Output of a DFT surrogate for real and hypothetical materials (not first-principles results):

When monoclinic Ba3Mn3Ni2Mo6O28 (P21, monoclinic) is calculated with ML-r2SCAN, the vibrational energy at 0 K is 68.5 meV per atom.
When triclinic K2ZnCr4O14·2H2O (P-1, triclinic) is calculated with ML-r2SCAN, the vibrational energy at 0 K is 110 meV per atom.
When cubic Cu4Ag (P213, cubic) is calculated with ML-r2SCAN, the vibrational energy at 0 K is 27.3 meV per atom.
When LiSc3In2Ga4Pd2S18 (P-1) is calculated with ML-r2SCAN, the vibrational energy at 0 K is 40.8 meV per atom.